Machine-learning estimates, not calculations

compound	symmetry	case	method	remark	result
alpha-beryllium oxide	-	Fe–C complex (Feᵢ–C_Be)	surrogate hybrid DFT (HSE06)	-	binding energy (> 0 is attractive) for (C_Be–Feᵢ) (q = -1) from C_Be (q = -1) + Feᵢ (q = 0) 3.62 eV
α-Al2O3	R-3c	Ca on Al's site next to Sn on Al's site	surrogate hybrid DFT (HSE06)	shallow levels aren't counted	(+2/+1) CTL above the VBM 0.32 eV
monoclinic HfO2	P21/c	Br on O's site next to Sn on Hf's site	ML-predicted hybrid DFT (HSE06)	-	binding energy (> 0 is attractive) for neutral pair from neutral constituents 1.23 eV
β-silicon nitride	-	Se diffusing interstitially, charge state -2	estimated DFT (r2SCAN)	-	migration barrier 0.19 eV
baddeleyite (zirconia)	-	W–Ba complex (W_Zr–Ba_Zr)	ML-predicted hybrid DFT (HSE06)	-	binding energy (> 0 is attractive) for (Ba_Zr–W_Zr) (q = -2) from Ba_Zr (q = -2) + W_Zr (q = 0) 0.2 eV
sinoite (disilicon dinitride oxide)	-	P–Al complex (P_O–Al_Si)	ML-predicted hybrid DFT (HSE06)	-	binding energy (> 0 is attractive) for (Al_Si–P_O) (q = +1) from Al_Si (q = 0) + P_O (q = +1) 1.82 eV
4H-silicon carbide	-	diffusion of the W_C-Va_C complex, charge state 0	estimated hybrid DFT (HSE06)	-	migration barrier 5 eV
bixbyite indium oxide	-	Fe–Se complex (Feᵢ–Se_O)	ML-estimated hybrid DFT (HSE06)	shallow levels aren't counted	(+5/+4) CTL above the VBM 0.32 eV
rhombohedral perovskite lanthanum aluminate	-	vacancy–Ag complex (Va_La–Ag_Al)	surrogate hybrid DFT (HSE06)	-	binding energy (> 0 is attractive) for neutral pair from neutral constituents 1.32 eV
low quartz (silica)	-	Na–F complex (Na_Si–F_O)	ML-predicted hybrid DFT (HSE06)	shallow levels aren't counted	(0/−1) CTL above the VBM 2.33 eV
hexagonal gallium nitride	-	Mn–Ge complex (Mn_Ga–Ge_Ga)	surrogate hybrid DFT (HSE06)	shallow levels aren't counted	(+2/+1) CTL above the VBM 0.41 eV
diamond cubic silicon	-	F–Pd complex (Fᵢ–Pd_Si)	ML-hybrid DFT (HSE06)	shallow levels aren't counted	(+1/0) CTL above the VBM 0.62 eV
h-boron nitride	-	Mg–Ca complex (Mg_B–Ca_B)	ML-predicted hybrid DFT (HSE06)	-	binding energy (> 0 is attractive) for (Ca_B–Mg_B) (q = +2) from Ca_B (q = +1) + Mg_B (q = +1) 1.57 eV
cubic gallium arsenide	-	H–Ag complex (Hᵢ–Ag_Ga)	surrogate hybrid DFT (HSE06)	-	binding energy (> 0 is attractive) for (Ag_Ga–Hᵢ) (q = 0) from Ag_Ga (q = -1) + Hᵢ (q = +1) 0.9 eV
HfSiO4	I41/amd	S on O's site next to Ti on Si's site	surrogate hybrid DFT (HSE06)	-	binding energy (> 0 is attractive) for neutral pair from neutral constituents 0.32 eV
alpha-germanium	-	Cr–Bi complex (Crᵢ–Bi_Ge)	estimated hybrid DFT (HSE06)	shallow levels aren't counted	(+2/+1) CTL above the VBM 0.37 eV
wurtzite aluminum nitride	P6₃mc	vacancy–Se complex (Va_N–Se_N)	surrogate hybrid DFT (HSE06)	shallow levels aren't counted	(+1/0) CTL below the CBM 1.62 eV
A-lanthanum oxide	-	S–Al complex (S_O–Al_La)	surrogate hybrid DFT (HSE06)	-	binding energy (> 0 is attractive) for (Al_La–S_O) (q = +6) from Al_La (q = 0) + S_O (q = +6) 2 eV
CuAu-I ordered In₀.₅Ga₀.₅As	-	Te–Li complex (Te_As–Li_In), long-range-ordered alloy	surrogate hybrid DFT (HSE06)	-	binding energy (> 0 is attractive) for (Li_In–Te_As) (q = -1) from Li_In (q = -2) + Te_As (q = +1) 0.9 eV
rutile SnO2	P42/mnm	Mn on Sn's site next to Sc on Sn's site	ML-hybrid DFT (HSE06)	shallow levels aren't counted	(+1/0) CTL above the VBM 0.83 eV
ordered Hf₀.₅Zr₀.₅O₂	Pc	Be–C complex (Beᵢ–C_O), long-range-ordered alloy	ML-estimated hybrid DFT (HSE06)	shallow levels aren't counted	(0/−2) CTL above the VBM 5.05 eV
diamond (carbon)	-	Se–Be complex (Se_C–Be_C)	ML-estimated hybrid DFT (HSE06)	-	binding energy (> 0 is attractive) for (Be_C–Se_C) (q = 0) from Be_C (q = -2) + Se_C (q = +2) 5.42 eV
beta-Ga2O3	C2/m	Li on Ga's site next to interstitial Cl	surrogate hybrid DFT (HSE06)	shallow levels aren't counted	(+2/+1) CTL above the VBM 0.66 eV
zincblende indium phosphide	-	Re–Ge complex (Re_In–Ge_In)	ML-hybrid DFT (HSE06)	-	binding energy (> 0 is attractive) for neutral pair from neutral constituents 0 eV
zincblende aluminum arsenide	-	Mo diffusing interstitially, charge state +4	ML-predicted DFT (r2SCAN)	-	migration barrier 1.85 eV